an ML model of the study of adsorption in HSE06+D4 (starting from r2SCAN's structures) predicts that Mn₃Pb₂O₈(100) surface (C2/m, #12) has an energy of adsorption of hydrogen from D4-corrected HSE06 of -0.5 eV.

ML-DFT-r2SCAN predicts that Rh₃In₉Zn₄La₃N (P3̄m1, #164) has a free-carrier plasma frequency of 3.3 eV.

ML-DFT-HSE06 gives a vacant Mg site in Mg₃Si₆As₈ (R3̄m, #166) (remark: further charges may be stable) a (0/1−) thermodynamic transition level above the valence band edge of 0.1 eV.

ML-DFT-HSE06 gives LaClF₂ (P3̄m1, #164) an estimated band-gap energy of 7.0 eV.

ML-DFT-r2SCAN gives MoTi₂N₂ (C2/m, #12) a free-carrier plasma frequency of 4.3 eV.

ML-DD-RSH-CAM predicts that N on Te's site in Ag2CdSiTeSe3 (Cm) (remark: further charges may be stable) has a (0/1−) thermodynamic transition level above the valence band edge of 0.0 eV.

ML-DFT-r2SCAN predicts that In and Pt on each other's sites in In₉Pt₄Sm₁₁ (Cmc2₁, #36) (charge: 0) has a formation energy of a pair of neighbouring anti-site defects of 1.1 eV.

ML-r2SCAN+U+rVV10 gives NiHg₂Li₂Br₈ (P1̄, #2) a hole eff. mass of 2.5 m₀.

ML-DFT-r2SCAN gives Y4Co2Zn3 (P2/m) a G-modulus of 30 GPa.

an ML model of the study of adsorption in HSE06+D4 (starting from r2SCAN's structures) gives the (310) surface of Co3RuB5 (I41/amd) an energy of adsorption of hydrogen from D4-corrected HSE06 of -0.6 eV.

ML-r2SCAN+rVV10 with HSE06 band edges gives the Zn(0001)–WSSe monolayer (S side down) interface (remark: this method failed a lab check) an n-type barrier height of 0.4 eV.

ML-DFT-r2SCAN gives CaGe3O4 (Pm) a hole eff. mass of 0.8 m₀.

an ML model of a dielectric-dependent hybrid with spin–orbit coupling gives the BiYO₃/LaAl₀.₅Y₀.₅O₃ heterojunction, strained to Sr₀.₅Pb₀.₅HfO₃ (001) (remark: this method failed a lab check) a VBM of BiYO₃ relative to LaAl₀.₅Y₀.₅O₃ of 1.0 eV.

ML-DFT-r2SCAN predicts that Sr3CeCu2P16 (I-42d) has a static dielectric constant of 19.

ML-DFT-r2SCAN gives InNi₂Ca₂ (Cmmm, #65) an electron-phonon resistivity at 300 K of 14 uOhm cm.

ML-DFT-r2SCAN gives amorphous Si₃₂.₇Ba₉.₂O₂₅N₃₃.₁ (remark: a learned potential made the glass) a low-frequency dielectric constant of 9.

ML-DFT-r2SCAN gives Nb₅ZnAs₆(101̄0) surface (P31m, #157) a workfunction of 4.5 eV.

ML-r2SCAN+rVV10 with HSE06 band edges predicts that the Rh(001)–M′-fergusonite-structured YTaO₄(010) interface has an n-type barrier height of 1.6 eV.

ML-DFT-r2SCAN gives SrZn3Sn3 (R-3m) a G-modulus of 20 GPa.

ML-r2SCAN+D3 gives amorphous Se45Sb18Te37 (remark: a learned potential made the glass) an estimated gap without tail states of 1.0 eV.

ML-DFT-r2SCAN gives Fe₂Mn₂TaSi (R3, #146) a free-carrier plasma frequency of 2.0 eV.

ML-r2SCAN+rVV10 predicts that amorphous Ta₂₂.₉Ti₄.₆Zn₃.₁O₆₉.₅ (remark: a learned potential made the glass) has a formation energy E_f of -3.0 eV per atom.

ML-DFT-HSE06 predicts that NiScLaP₂ (P6₃mc, #186) has an estimated band-gap energy of 0.0 eV.

ML-r2SCAN+rVV10 with HSE06 band edges gives R-3c Al6Ge5(10-11) on Cmc21 Cs2Se3(010) a VBM of Al₆Ge₅ relative to Cs₂Se₃ of 1.1 eV.

ML-DFT-r2SCAN gives a-SiO₂/(Ce,P)Ox/a-HfO₂ (Ce:P = 75:25 in the interlayer) (remark: a learned potential made the glass; this method failed a lab check; the HfO2 is largely crystalline) a ΔVt of -0.56 V.

ML-DFT-r2SCAN gives Fe₂InNbMn₄SmGe₂ (I4̄, #82) an electron-phonon resistivity at 300 K of 149 uOhm cm.

ML-r2SCAN with HSE06's shift gives amorphous molybdenum-arsenic-selenium (22 at.% Mo, 34 at.% As and 44 at.% Se) (remark: a learned potential made the glass; this method failed a lab check) an estimated Tauc-plot optical bandgap of 1.6 eV.

ML-r2SCAN+rVV10 predicts that Fm3̄m TaN(100) grown on Fm3̄m PbSe(100) (remark: this method failed a lab check) has a work of separation (WoS) of 1.1 J m-2.

ML-DFT-r2SCAN predicts that Mn₄Tb₃CaO₁₂ (Pm, #6) has a G-modulus of 80 GPa.

ML-DFT-r2SCAN predicts that PtCo₅Ti₆ (Immm, #71) has a bulk elastic modulus of 169 GPa.

ML-DFT-r2SCAN predicts that ordered Ba₀.₅Sr₀.₅Si (Cmcm, #63) has a G-modulus of 27 GPa.

an ML model of the study of a defect (r2SCAN+rVV10, against HSE06's band edges) predicts that a Te-on-Se substitution in ordered AlSe₀.₅S₀.₅ (R3m, #160) (remark: further charges may be stable) has a ΔHf of the defect at EF = E_VBM + Eg/2 in its most favorable growth limit of 0.1 eV.